Learned estimates of DFT results for real and hypothetical materials:

Calculations on In0.0625Al0.125Ga0.8125N/Al0.875Ga0.125N on InN(0001) with ML-HSE06 with spin–orbit coupling yield a predicted band gap of Al₀.₈₇₅Ga₀.₁₂₅N of 1.76 eV. With ML-HSE06 with spin–orbit coupling, we obtain for the InGaP (In content 75%)/InGaAs (In content 62.5%) heterojunction (substrate: GaSb(001)) a predicted band gap of In₀.₆₂₅Ga₀.₃₇₅As of 0.266 eV. Calculations on the InN/In₀.₁₈₇₅Al₀.₆₂₅Ga₀.₁₈₇₅N heterojunction (substrate: GaN(0001)) with ML-HSE06 with spin–orbit coupling yield a predicted band gap of In₀.₁₈₇₅Al₀.₆₂₅Ga₀.₁₈₇₅N of 3.52 eV. Calculations on the Al₀.₆₂₅Ga₀.₃₇₅As₀.₈₇₅Sb₀.₁₂₅/GaAs heterojunction (substrate: In₀.₀₆₂₅Al₀.₈₁₂₅Ga₀.₁₂₅As₀.₉₃₇₅Sb₀.₀₆₂₅(001)) with ML-HSE06 with spin–orbit coupling yield a predicted band gap of GaAs of 1.13 eV. Calculations on Zn0.4375Cd0.5625Se/Cd0.6875Mg0.3125S0.125Se0.875 on InP(001) with ML-HSE06 with spin–orbit coupling yield a predicted band gap of Cd₀.₆₈₇₅Mg₀.₃₁₂₅S₀.₁₂₅Se₀.₈₇₅ of 1.96 eV. Calculations on the InAs/AlGaAs (Al content 56.25%) heterojunction (substrate: InAs₀.₅₆₂₅P₀.₄₃₇₅(001)) with ML-HSE06 with spin–orbit coupling yield a predicted band gap of Al₀.₅₆₂₅Ga₀.₄₃₇₅As of 1.10 eV. With ML-HSE06 with spin–orbit coupling, we obtain for the In₀.₁₈₇₅Al₀.₅₆₂₅Ga₀.₂₅As/InAlP (In content 81.25%) heterojunction (substrate: InAs(001)) a predicted band gap of In₀.₈₁₂₅Al₀.₁₈₇₅P of 1.22 eV. Calculations on the InAs/Zn₀.₅Cd₀.₅Se₀.₆₈₇₅Te₀.₃₁₂₅ heterojunction (substrate: In₀.₃₇₅Al₀.₆₂₅As(001)) with ML-HSE06 with spin–orbit coupling yield a predicted band gap of Zn₀.₅Cd₀.₅Se₀.₆₈₇₅Te₀.₃₁₂₅ of 1.38 eV. Calculations on the In₀.₅Al₀.₀₆₂₅Ga₀.₄₃₇₅As/GaAs heterojunction (substrate: InP(110)) with ML-HSE06 with spin–orbit coupling yield a predicted band gap of GaAs of 0.543 eV. Calculations on the SiGe (Ge content 18.75%)/SiGe (Ge content 28.125%) heterojunction (substrate: Si₀.₅Ge₀.₅(110)) with ML-HSE06 with spin–orbit coupling yield a predicted band gap of Si₀.₇₁₈₇₅Ge₀.₂₈₁₂₅ of 1.00 eV. With ML-HSE06 with spin–orbit coupling, we obtain for the ZnSSe (Se content 75%)/GaAsSb (Sb content 18.75%) heterojunction (substrate: ZnSe(001)) a predicted band gap of GaAs₀.₈₁₂₅Sb₀.₁₈₇₅ of 0.99 eV. With ML-HSE06 with spin–orbit coupling, we obtain for the In₀.₁₂₅Al₀.₄₃₇₅Ga₀.₄₃₇₅P/AlGaP (Al content 6.25%) heterojunction (substrate: GaAs(001)) a predicted band gap of Al₀.₀₆₂₅Ga₀.₉₃₇₅P of 1.55 eV. Calculations on the Zn₀.₂₅Mg₀.₇₅S₀.₅₆₂₅Se₀.₄₃₇₅/SiGe (Ge content 68.75%) heterojunction (substrate: Si(001)) with ML-HSE06 with spin–orbit coupling yield a predicted band gap of Si₀.₃₁₂₅Ge₀.₆₈₇₅ of 0.74 eV. With ML-HSE06 with spin–orbit coupling, we obtain for AlAs0.8125Sb0.1875/GaAs0.0625Sb0.9375 on GaAs(001) a predicted band gap of GaAs₀.₀₆₂₅Sb₀.₉₃₇₅ of 0.549 eV. With ML-HSE06 with spin–orbit coupling, we obtain for the AlP/In₀.₃₁₂₅Ga₀.₆₈₇₅As₀.₁₈₇₅P₀.₈₁₂₅ heterojunction (substrate: Ge(110)) a predicted band gap of In₀.₃₁₂₅Ga₀.₆₈₇₅As₀.₁₈₇₅P₀.₈₁₂₅ of 1.80 eV. Calculations on In0.1875Ga0.8125As0.9375Sb0.0625/Zn0.25Mg0.75Se0.0625Te0.9375 on MgS0.6875Se0.3125(110) with ML-HSE06 with spin–orbit coupling yield a predicted band gap of Zn₀.₂₅Mg₀.₇₅Se₀.₀₆₂₅Te₀.₉₃₇₅ of 1.55 eV.